Wherever a method is named below, the value is a machine-learned estimate of what it would give, not a calculation or measurement. Some random noise has been added.

For the interface segregation energy of the Al_i defect at the buried interface of amorphous La0.6Al0.4O1.5-covered Ge(001) (remark: an idealized interface; a learned potential made the glass), estimated r2SCAN yields -6.23 eV.
Note on substitutional Ba on the Ge site and the Al-on-Ge substitution on neighbouring sites in Ge (Fd-3m): binding energy (neutral pair relative to its separate neutral parts, positive if bound) with estimated HSE06 is 0.63 eV.
The estimated HSE06 number for the association energy (energy released on pairing, with all species neutral) of the 1NN complex of the As-on-S substitution with the Al_W substitutional defect in monolayer WS2 is 1.0 eV.
The predicted interstitial binding energy (relative to the existing neutral cluster and a distant neutral interstitial, positive if bound) for an interstitial Ru atom held at a cluster of one C substituted next to a vacancy in silicon, using estimated HSE06, is 4.3 eV.
For reference, the estimated HSE06 complex binding energy (sum of the two neutral formation energies minus that of the neutral pair) for the C interstitial paired with the Au_i defect at nearest-neighbour distance in SiGe, ordered as zinc blende (the real alloy is random) is about 1.6 eV.
